Rough figures, taken from calculations and perturbed at random

We ran approximate HSE06 on the (V_{O}–V_{Al}) defect complex in theta-Al2O3 and found that its transition level above valence band (+2/+1) is -0.13 eV.